About these data: all values are estimated by a machine-learned model of the named method and are neither calculated nor measured. Some random noise has been added.

ML-predicted r2SCAN energy of segregation (dopant at the optimal interface site minus dopant in the semiconductor) for the As_Si substitutional defect at the junction of ZrSi (FeB type) and Si(110) (remark: an idealized interface): -0.5 eV.
According to ML-predicted HSE06, the pair stabilization energy (energy saved by combining two neutral defects into a neutral complex) for the 1NN complex of F at an interstitial site with an interstitial F atom in silicon equals 1.2 eV.
For a system consisting of interstitial Ni where Yb (fcc) meets Ge(111) (remark: an idealized interface), the ML-predicted r2SCAN segregation energy is about -1.54 eV.
For a single Na interstitial and Y substituting for In side by side in bixbyite In2O3 (remark: all defects neutral), the pair binding energy expected from ML-predicted HSE06 is 0.5 eV.
ML-predicted HSE06 puts the interstitial trapping energy for O at an interstitial site trapped by a vacancy with one B on neighbouring lattice sites in Si (Fd-3m) (remark: all defects neutral) at 2.36 eV.
Result for a pair of adjacent defects in monolayer MoS2 comprising Li substituting for Mo and substitutional Bi on the S site, ML-predicted HSE06 level, association energy (energy released on pairing, with all species neutral): 1.5 eV.
The ML-predicted r2SCAN result for the work of separation (relaxed separated slabs minus the joined interface, per unit area, with the impurity on its preferred side) of a layer of Cu(111) on a substrate of ilmenite-type ZnTiO3(0001) with O impurities at 1.1e15 cm⁻² sandwiched between them (remark: not checked against measurements) is 0.3 J/m2.
For the neutral-state binding energy for one Bi atom in place of a host O atom and a single Pd atom replacing La in adjacent positions in the hexagonal La2O3 lattice, the ML-predicted HSE06 value is about 2.8 eV.
Q: What is the ML-predicted HSE06 binding energy (drop in energy from two distant neutral defects to one neutral pair) for Mo at an interstitial site directly beside Mo at an interstitial site in AlN (P63mc)? A: 2.7 eV.
The ML-predicted HSE06 value of the defect-pair binding energy (all species neutral, positive for attraction) for Zn substituting for Ga adjacent to a vacant As site in InGaAs2 is 1.6 eV.
For reference, the ML-predicted HSE06 pair binding energy (energy of the isolated neutral defects minus that of the neutral pair) for Sb occupying one W site and the V_Se defect in adjacent positions in the bulk 2H-WSe2 lattice is 2.29 eV.
We report the ML-predicted HSE06 complex binding energy (sum of the two neutral formation energies minus that of the neutral pair) for a complex of one Zr atom in an interstitial position and the P-on-Zr substitution at nearest-neighbour separation in monoclinic ZrO2 as 4.0 eV.
We consider Sb on the Si sublattice sitting between the Sb film and the SiGe(110) surface (remark: an idealized interface), for which the ML-predicted r2SCAN segregation energy per dopant atom is -1.1 eV.
Within the ML-predicted HSE06 approximation, the interstitial trapping energy for the defect in silicon made by adding one Zn atom in an interstitial position to a cluster of one As substituted next to a vacancy (remark: all defects neutral) takes the value 5.1 eV.
